| compound | symmetry | system | functional | remark | result |
|---|---|---|---|---|---|
| CaZrV2O8 | I-4m2 | Mn_Ca defect | ML-r2SCAN with HSE06 band edges | further charges may be stable | (-1/0) acceptor level above the valence band 4.07 eV |
| Al2O3/largely disordered Ag3Ta interface, with 7 O/nm² at the interface | - | - | ML-r²SCAN | a learned potential made the glass; this method failed a lab check | WF_eff 5.15 eV |
| Zr2TiO6 | P-31m | - | ML-r²SCAN | - | hole mass 1.54 m_0 |
| RbMg26S26F | Cm | (010) surface | ML-r²SCAN | - | surface energy per unit area 0.61 J/m2 |
| Co4Sc3Cr2V3O16 | P2 | - | ML-HSE06 | - | estimated Eg 2.77 eV |
| InGaAs2(110) with a CuSe2 overlayer | - | - | ML-r²SCAN | - | interfacial energy σ 0.18 J/m2 |
| platinum monoboride(116) surface | I4_1/amd | - | ML-RPBE | - | RPBE adsorption energy of CH3 0.25 eV |
| CrFeIr2 | Pmmm | - | ML-r²SCAN | - | ωp 4.56 eV |